The (100) surface plane of Ge5Si3O16 (space group Cmmm) was studied in ML-DFT (r2SCAN), where its ionization energy equals 8.18 eV. Within ML-DFT (r2SCAN), CaLaPd2Pt6Si2 (space group P6/mmm) is found to have a bulk modulus K of 168 GPa. The (10-10) surface plane of Cr2S3 (dichromium trisulfide) (space group P-31c) was studied in ML-r2SCAN+rVV10, where its surface energy σ equals 1.26 J/m^2. Within ML-hybrid DFT (HSE06), the point defect B_In in In5Te6Mo3Ir3 (space group P6_222) (remark: further charges may be stable) is found to have an E(0/−) - E_VBM of 0.83 eV. Within ML-DFT (r2SCAN), GeP (space group Cmc21) is found to have an estimated energy gap of 1.07 eV. Within ML-r2SCAN+rVV10 with HSE06 band edges, SrMoO4 (001) (scheelite type) covered by Ag (111) is found to have an electron barrier height of 0.95 eV. Within ML-r2SCAN+rVV10, Al2TeS2 (space group I4_1md) is found to have an average linear thermal expansivity at T = 300 K of 8.4 ppm/K. the Rh (111)/1L Bi2Te3 junction was studied in ML-r2SCAN+rVV10, where its unrelaxed work of adhesion equals 1.89 J/m^2.